amorphous Si63Al37 oxynitride with 47% N by ML-r2SCAN+rVV10 (remark: a learned potential made the glass) => dens. 2.90 g cm⁻³
orthorhombic Ba6In4Te8P2Se [Cmcm, No. 63] by ML-r2SCAN+rVV10 => estimated band-gap energy 1.10 eV
triclinic CaAl2SiS6 [P1, No. 1], (010) surface, from the bulk band edges by ML-r²SCAN => IP 6.89 eV
monoclinic NaTiI3 [C2/c, No. 15] by ML-r2SCAN+U+rVV10 (remark: without LO-TO splitting) => maximum zone-center phonon frequency (no LO-TO splitting) 207 cm^-1
triclinic AcPaSb2S7 [P-1, No. 2] by ML-r²SCAN => lattice contribution to the thermal conductivity at 300 K (directional average, single isotope per element, r2SCAN + BTE) 0.93 W/m·K
monolayer HfSe2/ZrSiSe by ML-r2SCAN+rVV10 with HSE06 band edges (remark: this method failed a lab check) => φBn 0.31 eV
amorphous SiTiAlOxNy (Si:Ti:Al = 45:34:21, O:N = 91:9) by ML-r²SCAN (remark: a learned potential made the glass) => ΔEf -2.80 eV per atom
orthorhombic Sn2Te14Os3Ru4 [P2_12_12, No. 18], temperature: 300 by ML-r²SCAN => lattice contribution to the thermal conductivity at 300 K (directional average, single isotope per element, r2SCAN + BTE) 7.1 W/m·K
ZrSn(PO4)2 [P63/m] by ML-r²SCAN => ε(0) 18.8
MgZr(H2PO2)6 [R-3] by ML-r2SCAN+rVV10 => average electron effective mass 5.9 m₀
monoclinic Zn3Te2O9 [C2/c, No. 15] by ML-HSE06 => electronic part of the relative permittivity (εel) 3.81
Ir2Si2Zn [I4/mmm], (109) surface by ML-r²SCAN => OH adsorption energy (r2SCAN) -1.03 eV
amorphous Si47B34Al19 oxide by ML-r2SCAN+rVV10 (remark: a learned potential made the glass) => Young's modulus 55 GPa
tetragonal MoO2(100)/SnO2(110) interface by ML-r2SCAN+rVV10 (remark: this method failed a lab check) => work of interfacial separation 1.58 J/m^2
tetragonal FeAg2Ga5 [P4/mmm, No. 123], (104) surface by ML-r²SCAN => γ_surf 0.75 J/m^2
BaSiTe3 [R-3] by ML-HSE06 with spin-orbit coupling where it matters, averaged at 300 K, over all directions => HSE06 mean hole effective mass mh* 0.69 m₀